A fitted model's guesses for real and hypothetical materials (not first-principles results)

formula	theory	remark	estimated Tauc gap [eV]
non-crystalline strontium silicon magnesium oxide (Sr₀.₅₇Si₀.₃₅Mg₀.₀₈O₁.₃₅)	ML-r2SCAN with HSE06's shift	a learned potential made the glass; this method failed a lab check	5.38
non-crystalline B-Ti-La-O (cation ratio B:Ti:La = 76:12:12)	ML-r2SCAN with HSE06's shift	a learned potential made the glass; this method failed a lab check	4.62
non-crystalline HfBaON (33.6 at.% Hf, 2.5 at.% Ba, 52.4 at.% O and 11.5 at.% N)	ML-r2SCAN with HSE06's shift	a learned potential made the glass; this method failed a lab check	4.01
non-crystalline aluminum niobium magnesium oxide (Al₀.₄₈Nb₀.₃₄Mg₀.₁₈O₁.₇₅)	ML-r2SCAN with HSE06's shift	a learned potential made the glass; this method failed a lab check	4.48
amorphous N61Al23Zr16 oxide	ML-r2SCAN with HSE06's shift	a learned potential made the glass; this method failed a lab check	4.52
non-crystalline Ca-Te-Se (38 at.% Te and 21 at.% Se, balance Ca)	ML-r2SCAN with HSE06's shift	a learned potential made the glass; this method failed a lab check	2.03
non-crystalline Ge-As-Te-In (28 at.% As, 23 at.% Te and 17 at.% In, balance Ge)	ML-r2SCAN with HSE06's shift	a learned potential made the glass; this method failed a lab check	0.33
non-crystalline silicon lanthanum aluminum oxide (Si₀.₄₅La₀.₃₈Al₀.₁₇O₁.₇₂₅)	ML-r2SCAN with HSE06's shift	a learned potential made the glass; this method failed a lab check	6.38
non-crystalline YScON (22.9 at.% Y, 20.3 at.% Sc, 40.3 at.% O and 16.4 at.% N)	ML-r2SCAN with HSE06's shift	a learned potential made the glass; this method failed a lab check	3.48
non-crystalline B-doped Y₂O₃ (7 cation % B)	ML-r2SCAN with HSE06's shift	a learned potential made the glass; this method failed a lab check	5.24
non-crystalline Se-B-In (29 at.% B and 20 at.% In, balance Se)	ML-r2SCAN with HSE06's shift	a learned potential made the glass; this method failed a lab check	1.68
non-crystalline Zr-La-O (cation ratio Zr:La = 93:7)	ML-r2SCAN with HSE06's shift	a learned potential made the glass; this method failed a lab check	5.10
non-crystalline Te-S-Ta-Ge (20 at.% S, 19 at.% Ta and 18 at.% Ge, balance Te)	ML-r2SCAN with HSE06's shift	a learned potential made the glass; this method failed a lab check	1.05
non-crystalline silicon boron strontium zirconium oxide (Si₀.₅₂B₀.₃₁Sr₀.₀₉Zr₀.₀₈O₁.₇₅₅)	ML-r2SCAN with HSE06's shift	a learned potential made the glass; this method failed a lab check	6.17
amorphous Ir26Ge25Si25B24 oxide	ML-r2SCAN with HSE06's shift	a learned potential made the glass; this method failed a lab check	4.64
non-crystalline hafnium lanthanum aluminum oxide (La/(Hf+La+Al) = 0.38, Al/(Hf+La+Al) = 0.06)	ML-r2SCAN with HSE06's shift	a learned potential made the glass; this method failed a lab check	5.50
non-crystalline silicon aluminum boron oxide (Si₀.₄₂Al₀.₃₅B₀.₂₃O₁.₇₁)	ML-r2SCAN with HSE06's shift	a learned potential made the glass; this method failed a lab check	6.81
non-crystalline Te-Se-Si (18 at.% Se and 12 at.% Si, balance Te)	ML-r2SCAN with HSE06's shift	a learned potential made the glass; this method failed a lab check	0.73
amorphous Zr63La37 oxide	ML-r2SCAN with HSE06's shift	a learned potential made the glass; this method failed a lab check	5.20
amorphous Se91Al9 oxide	ML-r2SCAN with HSE06's shift	a learned potential made the glass; this method failed a lab check	4.36
amorphous C16Ag55Te29	ML-r2SCAN with HSE06's shift	a learned potential made the glass; this method failed a lab check	1.15
amorphous Zr38Hf36Pb26 oxynitride with 30% N	ML-r2SCAN with HSE06's shift	a learned potential made the glass; this method failed a lab check	3.01
non-crystalline Sb-Te-Ge (30 at.% Te and 8 at.% Ge, balance Sb)	ML-r2SCAN with HSE06's shift	a learned potential made the glass; this method failed a lab check	0.27
amorphous Hf63Nb37 oxide	ML-r2SCAN with HSE06's shift	a learned potential made the glass; this method failed a lab check	4.33